Estimates from a network trained on simulations (not first-principles results):

junction between GaAs and In0.625Ga0.375As0.0625P0.9375, (001) orientation, at the in-plane lattice constant of InP | ML-HSE06+SOC (remark: this method failed a lab check) | E_c(second layer) - E_c(first layer) 0.2 eV